Task: estimate the ML-HSE06 result for Sc2GeS (space group R-3m).
Answer: predicted electronic band gap 0.00 eV

Q: What does ML-HSE06 give for ordered Cs1.5Li0.5TaPO6 (space group P1)?
A: The predicted electronic band gap is 5.27 eV.

Task: estimate the ML-r²SCAN+rVV10 result for a (5 1 0) slab of Sc7BiPb4Se3 (space group C2/m).
Answer: specific surface energy 0.66 J/m²

Q: What does ML-r2SCAN give for melt-quenched amorphous W0.65Co0.35 (remark: a learned potential made the glass)?
A: The ΔE_form is 0.33 eV atom⁻¹.